Surrogate-model predictions:

compound & symmetry & case & functional & remark & result \\
\hline
V(110) coating on LaAlO3(10−14) & - & - & ML-r2SCAN+rVV10 with HSE06 band edges & - & electron barrier 1.1 eV \\
Na2Au3La5 & Cmc21, #36 & - & ML-r2SCAN & - & phonon-limited resistivity at 300 K 213 μΩ cm \\
BaLaAgTeSe2 & Cmcm, #63 & - & ML-HSE06 & - & predicted band gap 1.9 eV \\
β-(Al0.125Ga0.875)2O3/β-Al0.5In0.5GaO3 heterojunction (substrate: β-Al0.25Ga1.75O3(001)) & - & - & an ML model of a dielectric-dependent hybrid + SOC & this method failed a lab check & electron barrier from the first layer into the second -0.3 eV \\
Pb3(BO3)2 & C2/m, #12 & - & ML-r2SCAN & - & bulk modulus 34 GPa \\
(001) BeB2O4 surface & P21/c, #14 & - & ML-r2SCAN & - & surface energy 1.1 J/m² \\
a-CuYP (atomic ratio Cu:Y:P = 83:7:10) & - & - & ML-r2SCAN & a learned potential made the glass & formation energy -0.1 eV/atom \\
film of hexagonal LaCu2(10-11) on rhombohedral MgCN2(01-12) & - & - & ML-r2SCAN+rVV10 with HSE06 band edges & this method failed a lab check & electron barrier 1.8 eV \\
tetragonal TeO2(100) on a trigonal MgI2(01-11) substrate & - & - & ML-r2SCAN+rVV10 & this method failed a lab check & work of separation 0.4 J/m² \\
(103) La5InSe8 surface & I-4, #82 & - & ML-r2SCAN+rVV10 & - & ionization energy 4.5 eV \\
SnMo2O8 & P-3m1 & O vacancy & ML-DD-RSH-CAM & further charges may be stable & transition level above valence band (+1/0) 4.8 eV \\
Cs3AsS4 (cesium tetrathioarsenate) & I-42m, #121 & - & ML-r2SCAN & - & mean linear thermal expansion at 300 K 28 ppm/K \\
ordered AgAlSe1.5S0.5 & C2, #5 & Se-site vacancy & ML-HSE06 & further charges may be stable & transition level above valence band (0/-1) 2.1 eV \\
cubic ErMg(110) on a tetragonal Pb2ZrTiO6(100) [perovskite (110)] substrate & - & - & ML-r2SCAN+rVV10 & this method failed a lab check & work of separation 3.0 J/m² \\
Al2In2O7 & Amm2 & - & ML-r2SCAN+U & without LO-TO splitting & highest zone-center phonon 974 cm⁻¹ \\
Gd(OH)2Br & P21, #4 & - & ML-r2SCANh & - & electronic permittivity 3.4 \\